## PaRu3C (210) (#221)
ML-r2SCAN+rVV10 results
E_surf: 2.72 J/m2

## TiN(001)/BeAl2O4(101)
ML-r2SCAN+rVV10 with HSE06 band edges results
Schottky barrier Φ_n: 3.65 eV

## Y4Se7S (P1), F on Se's site
ML-r2SCAN+rVV10 with HSE06 band edges results
remark: further charges may be stable
(+/0) CTL above the VBM: 0.74 eV

## merwinite (tricalcium magnesium disilicate), point defect V_O
ML-DD-RSH-CAM results
remark: further charges may be stable
(+/0) CTL above the VBM: 5.11 eV

## Fm-3m Xe(110) on top of P3_221 SiO2(10-10)
ML-r2SCAN+rVV10 with HSE06 band edges results
ΔE_v (Xe relative to SiO2): 2.43 eV

## H15C14BrN2O4 (P21/c)
ML-r2SCAN+rVV10 results
hole mass: 9.3 m_e

## K3OCl (101) (#62), from the bulk band edges
ML-DFT (r2SCAN) results
ionization energy: 2.21 eV

## Fm-3m BaF2(110) on top of Pnma NdScO3(100)
ML-r2SCAN+rVV10 with HSE06 band edges results
remark: 4f levels left out
ΔE_v (BaF2 relative to NdScO3): -3.17 eV